Q: What does ML-DFT (r2SCAN) give for orthorhombic SrAl2O4 (strontium monoaluminate) (Cmc21)?
A: The maximum thin-film energy harvesting figure of merit is 5.27 GPa.

Q: What does ML-r²SCAN+U and HSE06 give for MgW2O6 (Pmn21)?
A: The maximum thin-film energy harvesting figure of merit is 19.48 GPa.